orthorhombic LiTiVO4 [Imma, orthorhombic]; ML-r2SCAN; bulk modulus: 135 GPa
LaY2ThN [P4/mmm]; ML-r2SCAN; bulk modulus: 65 GPa
monoclinic RbUO2(AsO4) [C2/c, monoclinic]; ML-HSE06; predicted band gap: 4.38 eV
Rb8Sb6As2S27 [P21]; ML-r2SCAN+rVV10; predicted band gap: 1.94 eV